Estimated by a model fitted to DFT

compound	theory	remark	result
Y(0001)–TiSi(210) interface	ML-estimated r2SCAN+rVV10	this method has passed no lab check, and failed one on pairs that react	work of interfacial separation per unit area 2.6 J/m²
TiAl(110) (P4/mmm)/KMgF3(110) (Pm-3m)	ML-estimated r2SCAN+rVV10	this method failed a lab check: work of separation	interface separation energy 0.9 J/m²